A fitted model's guesses (not simulated directly)

Calculations on orthorhombic Al5P3Se2S in #25 with ML-r²SCAN yield an estimated volumetric deformation potential of the energy gap of 2.4 eV.
With ML-r²SCAN, we obtain for rhombohedral Mg2In2RuW2O13 in #146 an estimated volumetric deformation potential of the energy gap of 0.5 eV.
Calculations on monoclinic FrAsBrF3 in #12 with ML-r²SCAN yield an estimated volumetric deformation potential of the energy gap of 0.1 eV.
Calculations on monoclinic tellurium diiodide in #15 with ML-r²SCAN+rVV10 yield an estimated volumetric deformation potential of the energy gap of 1.6 eV.
With ML-r²SCAN, we obtain for monoclinic K5Zr2F13 in #12 an estimated volumetric deformation potential of the energy gap of -0.9 eV.
With ML-r²SCAN, we obtain for orthorhombic PbLa2O5 in #62 an estimated volumetric deformation potential of the energy gap of -3.1 eV.
With ML-r²SCAN+U, we obtain for trigonal MgSrFe4O8 in #162 an estimated volumetric deformation potential of the energy gap of 0.5 eV.
With ML-r²SCAN, we obtain for Sr2Cd(BO3)2 in R-3m an estimated volumetric deformation potential of the energy gap of -5.1 eV.
Calculations on trigonal ordered WSe0.5S1.5 in #156 with ML-r²SCAN+rVV10 yield an estimated volumetric deformation potential of the energy gap of 1.2 eV.
With ML-r²SCAN, we obtain for hexagonal NaAgS in #194 an estimated volumetric deformation potential of the energy gap of -1.4 eV.
Calculations on K2NaScBr6 in P21/c with ML-r²SCAN+rVV10 yield an estimated volumetric deformation potential of the energy gap of -0.2 eV.
Calculations on Sc(BF4)F in C2/c with ML-r²SCAN yield an estimated volumetric deformation potential of the energy gap of -1.0 eV.
With ML-r²SCAN, we obtain for tetragonal GaCoF4 in #140 an estimated volumetric deformation potential of the energy gap of -0.9 eV.
Calculations on CaCdS2 in P3m1 with ML-r²SCAN yield an estimated volumetric deformation potential of the energy gap of -2.5 eV.
With ML-r²SCAN, we obtain for rhombohedral Ba3InGaO6 in #160 an estimated volumetric deformation potential of the energy gap of -3.7 eV.
With ML-r²SCAN, we obtain for barite-type potassium perchlorate an estimated volumetric deformation potential of the energy gap of -3.5 eV.